Machine-learning estimates, not calculations

* alpha-quartz SiO$_2$ (#154), ($\mathrm{I_{O}}$–$\mathrm{Cu_{Si}}$) defect complex: ML-DFT-HSE06 (remark: shallow levels aren't counted) ε(+1/+2) − E$_v$ 0.87 eV
* zinc-blende GaP (F-43m), Mn on Ga's site next to interstitial Cr: estimated DFT-HSE06 (remark: shallow levels aren't counted) ε(0/+1) − E$_v$ 0.42 eV
* BN (F-43m), Re on B's site next to interstitial N: estimated DFT-HSE06 (remark: shallow levels aren't counted) ε(0/+1) − E$_v$ 3.46 eV
* AlN, ($\mathrm{Ni_{i}}$–$\mathrm{Zn_{Al}}$) defect complex: estimated DFT-HSE06 (remark: shallow levels aren't counted) ε(-1/0) − E$_v$ 3.27 eV
* 4H-SiC (P63mc), Bi on Si's site next to interstitial Fe: ML-DFT-HSE06 (remark: shallow levels aren't counted) ε(0/+1) − E$_v$ 2.12 eV
* monoclinic HfO$_2$, ($\mathrm{N_{i}}$–$\mathrm{Li_{i}}$) defect complex: ML-predicted DFT-HSE06 (remark: shallow levels aren't counted) ε(+2/+3) − E$_v$ 1.79 eV
* cubic Sc$_2$O$_3$, ($\mathrm{Re_{Sc}}$–$\mathrm{B_{Sc}}$) defect complex: ML-estimated DFT-HSE06 (remark: shallow levels aren't counted) ε(-2/-1) − E$_v$ 5.06 eV
* Si, ($\mathrm{Li_{i}}$–$\mathrm{Li_{i}}$) defect complex: estimated DFT-HSE06 (remark: shallow levels aren't counted) ε(0/+2) − E$_v$ 0.96 eV
* m-ZrO$_2$, ($\mathrm{Fe_{i}}$–$\mathrm{W_{Zr}}$) defect complex: ML-DFT-HSE06 (remark: shallow levels aren't counted) ε(-1/0) − E$_v$ 4.64 eV
* rutile GeO$_2$, ($\mathrm{V_{Ge}}$–$\mathrm{In_{Ge}}$) defect complex: estimated DFT-HSE06 (remark: shallow levels aren't counted) ε(-5/-4) − E$_v$ 2.68 eV
* wurtzite ZnO, As on O's site next to B on Zn's site: surrogate DFT-HSE06 (remark: shallow levels aren't counted) ε(+2/+4) − E$_v$ 0.19 eV
* rutile SnO2 (P42/mnm), Cu on Sn's site next to Sb on Sn's site: ML-DFT-HSE06 (remark: shallow levels aren't counted) ε(+1/+2) − E$_v$ 0.05 eV
* Si$_2$N$_2$O (#36), ($\mathrm{Hf_{Si}}$–$\mathrm{F_{O}}$) defect complex: ML-predicted DFT-HSE06 (remark: shallow levels aren't counted) ε(-1/+1) − E$_v$ 3.76 eV
* 2H-MoS2 (P63/mmc), Ca on Mo's site next to Na on Mo's site: estimated DFT-HSE06 (remark: shallow levels aren't counted) ε(-1/0) − E$_v$ 0.16 eV
* β-Si$_3$N$_4$, ($\mathrm{Na_{i}}$–$\mathrm{Ca_{Si}}$) defect complex: ML-predicted DFT-HSE06 (remark: shallow levels aren't counted) ε(0/+1) − E$_v$ 0.72 eV
* cubic BAs (#216), ($\mathrm{Na_{B}}$–$\mathrm{Cl_{As}}$) defect complex: estimated DFT-HSE06 (remark: shallow levels aren't counted) ε(-1/0) − E$_v$ 1.5 eV
* HfZrO4 (Pc), Y on Zr's site next to interstitial Na, an ordered alloy: ML-predicted DFT-HSE06 (remark: shallow levels aren't counted) ε(-2/0) − E$_v$ 5.39 eV
* 2H-WSe$_2$, ($\mathrm{O_{i}}$–$\mathrm{Li_{W}}$) defect complex: surrogate DFT-HSE06 (remark: shallow levels aren't counted) ε(-3/-2) − E$_v$ 1.29 eV
* GaAs, ($\mathrm{F_{i}}$–$\mathrm{Li_{Ga}}$) defect complex: surrogate DFT-HSE06 (remark: shallow levels aren't counted) ε(-1/0) − E$_v$ 0.2 eV
* hexagonal La2O3 (P-3m1), Be on La's site next to N on O's site: ML-DFT-HSE06 (remark: shallow levels aren't counted) ε(+1/+2) − E$_v$ 2.23 eV
* alpha-Al$_2$O$_3$, ($\mathrm{Mg_{Al}}$–$\mathrm{Li_{Al}}$) defect complex: ML-estimated DFT-HSE06 (remark: shallow levels aren't counted) ε(0/+1) − E$_v$ 0.67 eV
* GaN, vanadium interstitial paired with a substitutional Al impurity at the Ga site: ML-DFT-HSE06 (remark: shallow levels aren't counted) ε(0/+1) − E$_v$ 2.91 eV
* monoclinic Ga$_2$O$_3$, ($\mathrm{H_{i}}$–$\mathrm{Te_{O}}$) defect complex: ML-estimated DFT-HSE06 (remark: shallow levels aren't counted) ε(+3/+5) − E$_v$ 0.63 eV
* cubic diamond (C), ($\mathrm{Sr_{C}}$–$\mathrm{Ge_{C}}$) defect complex: ML-DFT-HSE06 (remark: shallow levels aren't counted) ε(-2/-1) − E$_v$ 4.67 eV